Values estimated by a neural network for materials that may not exist (not simulated directly)

ML-r2SCAN+rVV10 gives BrAuMo4Se4O12F12 (C2/c) a hole mass of 12.9 m_e. ML-r²SCAN predicts that LaCa$_2$S$_3$ (P-3m1) has an energy of formation of -2.42 eV per atom. ML-r²SCAN predicts that a Mo$_3$Sn gate on a-HfO$_2$ (remark: a learned potential made the glass) has a unrelaxed work of separation of 0.97 J/m². ML-r²SCAN predicts that a crystalline Ca$_3$BaN$_4$ gate on a-HfO$_2$ (remark: a learned potential made the glass; this method failed a lab check) has an effective work function of 3.49 eV. ML-r2SCAN with hybrid band edges predicts that the a-Lu$_{0.9}$Ta$_{0.1}$O$_{1.6}$/4H-SiC insulator-semiconductor interface (remark: a learned potential made the glass; this method failed a lab check) has an electron barrier of 0.20 eV. ML-r²SCAN predicts that W$_6$Rh$_2$InScO$_{24}$ (Pa-3) has a mean electron mass of 3.2 electron masses. ML-r2SCAN+rVV10 gives BiPtTe (Pmn21) a plasma frequency of 4.40 eV. ML-r²SCAN predicts that In$_3$Ag (Pmmn) has an estimated band gap of 0.00 eV. ML-r2SCAN+rVV10 gives Mo(110) in contact with PdCoO$_2$(01−12) (delafossite type) (remark: this method failed a lab check) a work of separation of 3.50 J/m². ML-HSE06+SOC gives the MgTe/CdSe$_{0.125}$Te$_{0.875}$ heterojunction, pseudomorphic on CdSe$_{0.25}$Te$_{0.75}$(110) (remark: this method failed a lab check) a hole barrier from the first layer into the second of -0.69 eV. ML-r²SCAN gives amorphous SiO$_2$/HfO$_2$ with a mixed-oxide dipole layer (75% Sm, 25% C) (remark: a learned potential made the glass; this method failed a lab check; the HfO2 is largely crystalline) a threshold shift of -0.465 V. an ML model of a dielectric-dependent hybrid+SOC predicts that the β-Al$_{1.5}$In$_{0.5}$O$_3$/β-Al$_{1.5}$Ga$_{0.5}$O$_3$ heterojunction, pseudomorphic on β-AlIn$_{0.5}$Ga$_{0.5}$O$_3$(010) (remark: this method failed a lab check) has a hole barrier from the first layer into the second of -0.12 eV. ML-r2SCAN on a learned potential's paths gives Ba migration by the interstitial mechanism in RbBaNbO4 (P4/nmm) (charge: 2, path: the easiest) a migration barrier of 0.72 eV. ML-r²SCAN predicts that the HfW$_2$–InAlP$_2$(001) interface has an interface energy of 0.20 J/m². ML-r2SCAN+U predicts that a (11-1) slab of GdVP$_2$O$_8$ (C2) has an ionization potential of 6.36 eV. ML-HSE06+SOC predicts that the In$_{0.3125}$Al$_{0.3125}$Ga$_{0.375}$As$_{0.3125}$Sb$_{0.6875}$/In$_{0.75}$Al$_{0.25}$As heterojunction, pseudomorphic on InAs(110) (remark: this method failed a lab check) has a hole barrier from the first layer into the second of 0.45 eV. ML-r2SCAN+rVV10 gives the Cd(10-10)–ZrS$_2$ monolayer interface a unrelaxed work of separation of 0.52 J/m². ML-r²SCAN gives a (11-1) slab of Ru$_4$MnV$_5$ (P1) a surface energy of 2.77 J/m². ML-r2SCAN+U and HSE06 predicts that NiTe$_6$O$_{13}$ (R-3) has an electronic permittivity of 4.67. ML-r²SCAN gives W$_4$VNbSc$_2$C$_8$ (P3m1) a shear modulus of 220 GPa. ML-r²SCAN gives Ga$_2$Cu$_3$Y$_2$ (C2/m) a bulk modulus of 92 GPa. ML-HSE gives TbNdCs$_2$Te$_4$ (P2/m) (remark: 4f levels left out) an estimated band gap of 1.84 eV. ML-r²SCAN gives a (10-10) slab of CoCu$_5$Sc$_3$ (P-3m1) a surface energy of 1.58 J/m². ML-r2SCAN+U and HSE06 predicts that MnFeV4S12 (C2) has an electronic permittivity of 9.8. ML-r2SCAN+rVV10 gives a (001) slab of Cu$_2$HgF$_{12}$ (P-1) (from the bulk band edges) an ionization potential of 9.82 eV. ML-PBEsol+U gives Sm2ZnIrO6 (P21/c) an electronic permittivity of 7.42. ML-r²SCAN gives amorphous Nb58Ta35Ti7 oxide (remark: a learned potential made the glass) a static dielectric constant of 22.4. ML-r²SCAN predicts that NbCuAsO$_6$ (P4$_2$nm) has a mean electron mass of 4.5 electron masses. ML-HSE06+SOC predicts that Al0.5Ga0.5As/Al0.875Ga0.125As on Zn0.6875Cd0.3125S(110) (remark: this method failed a lab check) has a hole barrier from the first layer into the second of 0.22 eV. ML-r2SCAN with HSE06's shift gives amorphous Al60Hf34B6 oxide (remark: a learned potential made the glass; this method failed a lab check) an estimated Tauc gap of 5.86 eV. ML-r²SCAN predicts that InCu$_3$Ca$_4$ (Pmm2) has a shear modulus of 16.4 GPa. ML-r²SCAN predicts that the VPt–Ga$_2$AsP(001) interface has an interface energy of 0.85 J/m².